Ca2RhPt3Zn4 [P-4m2] by ML-r2SCAN → unscreened plasma energy of the conduction electrons 3.97 eV